At the ML-r²SCAN+rVV10 level, amorphous As14Se5S81 (remark: a learned potential made the glass) shows a formation energy of 0.04 eV/atom.
At the ML-r²SCAN with HSE06 band edges level, interstitial N in Mn4H18Br11N5 (P-1) (remark: further charges may be stable) shows a transition level above valence band (+1/0) of 1.02 eV.
At the ML-r²SCAN+rVV10 with HSE06 band edges level, P-3m1 SnSe2(0001) on Immm CsS(011) shows a valence offset (film less substrate) of -0.68 eV.
According to ML-DFT-r2SCAN, tetragonal Pd₄MgLa₂B₃ (P-4m2, No. 115) has a plasma frequency of 3.84 eV.
At the ML-DFT-r2SCAN level, trigonal Al₆Ca₂SrC₆ (P-3m1, No. 164) shows an electronic permittivity of 8.0.
At the ML-DFT-r2SCAN level, tetragonal Pd₃TiSr₂Ge₄ (P-4m2, No. 115) shows a bulk modulus of 91 GPa.
According to ML-r²SCAN+rVV10, GaSe monolayer supported on Cd(10-10) has a unrelaxed work of separation of 0.30 J/m².
At the ML-DFT-r2SCAN level, the (30-31) surface of BaNiGeO4 (P63) shows an ionization potential of 4.70 eV.
According to ML-r²SCAN+rVV10, cubic GaKCs₂Cl₆ (Fm-3m, No. 225) has a predicted band gap of 4.20 eV.
According to ML-DFT-HSE06, orthorhombic Mo₂Cu₃O₉ (Pnma, No. 62) has an electronic permittivity of 3.77.
At the ML model of a dielectric-dependent hybrid + SOC level, a Ca₀.₅Pb₀.₅Zr₀.₅Sn₀.₅O₃/Ba₀.₅Pb₀.₅Hf₀.₇₅Ti₀.₂₅O₃ heterostructure, (001) orientation, at the in-plane lattice constant of Ca₀.₅Pb₀.₅Zr₀.₅Sn₀.₅O₃ (remark: this method failed a lab check) shows a hole barrier from the first layer into the second of 0.34 eV.
According to ML-r²SCAN+rVV10, K2Ag6HfTe6 (R-3) has a predicted band gap of 1.14 eV.
At the ML-HSE06 + SOC level, an AlAs/In₀.₆₂₅Ga₀.₃₇₅As₀.₆₂₅Sb₀.₃₇₅ heterostructure, (001) orientation, at the in-plane lattice constant of InAs (remark: this method failed a lab check) shows a hole barrier from the first layer into the second of -0.55 eV.
At the ML-r²SCAN+rVV10 level, Al₀.₅₇Si₀.₄₃O₀.₂₄N₀.₉₈ glass (remark: a learned potential made the glass) shows a density of 3.08 g/cm³.
According to ML-DFT-r2SCAN, Sr4Ca28In7GaSn8O8 (Fm-3m) has a formation energy of -1.41 eV per atom.
According to ML-DFT-r2SCAN, glassy Fe₅₃Nb₂₀W₁₇B₁₀ (at.%) (remark: a learned potential made the glass; the modulus is about 15% above a fully relaxed glass's) has a Young's modulus of 157 GPa.